Surrogate-model predictions

{"formula": "polar orthorhombic HfO2", "case": "nearest-neighbour configuration of the W-on-Hf substitution and Si substituting for Hf", "xc": "ML-estimated HSE06", "defect-pair binding energy for Si_Hf(+1) + W_Hf(+2) + h⁺ → Si_Hf–W_Hf(+4) [eV]": 0.21}
{"formula": "4H-SiC", "case": "complex of a chlorine atom occupying a silicon site and tellurium on the carbon site", "xc": "ML-estimated HSE06", "binding energy for E_F pinned at the conduction band's bottom [eV]": 2.82}